Compound & Symmetry & System & Method & Remark & Result \\
\hline
tetragonal PdSrF$_{4}$ & I4/mcm, No. 140 & - & ML-r2SCAN meta-GGA & - & CBM effective mass 2.70 mₑ \\
MgSe & P63/mmc & - & ML-r²SCAN+rVV10 & - & incompressibility 66 GPa \\
triclinic Ga$_{4}$MgNa$_{2}$S$_{12}$ & P1, No. 1 & - & ML-r²SCAN+rVV10 & - & m$_{h}$ 3.04 mₑ \\
Ba$_{3}$P$_{2}$O$_{8}$(0001) [R-3m] with a Ti(10-10) [P6$_{3}$/mmc] overlayer & - & - & ML-r²SCAN+rVV10 with HSE06 band edges & this method failed a lab check & Schottky barrier height for electrons 1.77 eV \\
P42/nmc ZrO2(001) on R-3m SrCN2(11-20) & - & - & ML-r²SCAN+rVV10 with HSE06 band edges & - & valence-band edge of the film above that of the substrate -1.90 eV \\
triclinic HfMnSrN$_{3}$ & P-1, No. 2 & - & ML-HSE06 hybrid DFT & - & optical dielectric constant 7.37 \\
monoclinic Y$_{5}$SeS$_{5}$ & P2$_{1}$/c, No. 14 & - & ML-r2SCAN meta-GGA & - & estimated energy band gap 0.00 eV \\
orthorhombic Pd$_{3}$Ta$_{2}$Se$_{8}$ & Pbam, No. 55 & Fe substitutional on Ta & ML-HSE06 hybrid DFT & further charges may be stable & acceptor ionization energy (0/-1) 0.47 eV \\